Provenance: each value below was estimated by a machine-learned model emulating the named method, and none was calculated or measured. Some random noise has been added.

Based on ML-r2SCAN+rVV10, the work of adhesion (energy per area to part the interface into relaxed surfaces, leaving the impurity where the energy is lower) for the CuPd(110)/bixbyite-type In2O3(110) junction incorporating a sheet density of 1.2e15 Ti atoms per cm² (remark: this method failed a lab check: a work of adhesion's change between two substrates) is estimated at about 3.60 J/m².
For a complex of one Cu atom adsorbed on the sheet and Au occupying one W site at nearest-neighbour separation in monolayer WS2, the pairing energy (isolated neutral defects minus neutral pair, positive if bound) expected from ML-HSE06 is 2.3 eV.
For reference, the ML-r2SCAN bulk-to-interface segregation energy for substitutional As on the Si site sitting between the Ta2B film and the Si(110) surface (remark: an idealized interface) is about -0.8 eV.
In the ML-HSE06 description of WS2 (P63/mmc) with Ta on the W sublattice sitting right next to one B atom in place of a host W atom, the neutral-pair binding energy (positive when the pair is more stable than its separate neutral parts) is about 0.22 eV.
Here the film-substrate work of separation (including relaxation, with the impurity remaining on the surface where it is more stable) for RuAl(110) bonded to tungsten carbide-type MoC(10-10) with a sheet density of 8.2e14 F atoms per cm² in between (remark: this method has passed no lab check, and failed one on pairs that react) is given by ML-r2SCAN+rVV10 as about 0.7 J/m2.
If ML-r2SCAN is used for Pd(001) on ZrO2(-111) (baddeleyite structure) with 5.6 atoms of H per square nanometre between them (remark: not checked against measurements), the resulting relaxed separation work (lower of the values for leaving the impurity on the film or on the substrate) is 0.6 J/m2.
For the pair binding energy for F substituting for Se and Si on the Se sublattice on neighbouring sites in bulk 2H-WSe2 (remark: all defects neutral), the ML-HSE06 value is about 0.7 eV.
System: SiGe with an interstitial W atom sitting right next to the Zr_i defect; functional: ML-HSE06; complex binding energy (sum of the two neutral formation energies minus that of the neutral pair): 1.0 eV.
For a single Fe interstitial at an interface site in the Au/Si(111) stack (remark: an idealized interface), the ML-r2SCAN segregation energy per atom (most stable interface position minus a position inside the semiconductor) is -1.64 eV.
